Estimated by a model fitted to DFT

LaGaO3(120) covered by Ca(001) by ML-predicted r²SCAN+rVV10 (remark: this method failed a lab check: a work of adhesion's change between two substrates) -> work of separation 1.79 J/m2